Within ML-r²SCAN, Sc2N (space group I4/mmm, #139) is found to have a N(EF) with SOC of 0.47 per eV per atom.

Within ML-r²SCAN+rVV10, La3In3Ga4Te6S18 (space group P1, #1) (evaluated at temperature T = 300 K) is found to have a percentage contribution of tunneling to thermal conductivity of 20.